ML-r2SCAN+rVV10 with HSE06 band edges predicts that Cr on Sn's site in Rb2MgSnTe4 (I-4) (in the growth that favours it most) (remark: further charges may be stable) has a defect formation energy with EF halfway between the VBM and CBM of 1.16 eV.